Surrogate-model predictions

Compound; System; Functional; Binding energy for In_Al(0) + S_O(+1) → In_Al–S_O(+1) [eV]
alpha-Al2O3; nearest-neighbor pair of a S atom occupying an O site and In on the Al site; estimated HSE06; 0.33